| Compound | Symmetry | Method | Interband ε2 (0.5 eV) |
|---|---|---|---|
| Sc6FePd5 | Immm | ML-r2SCAN | 54 |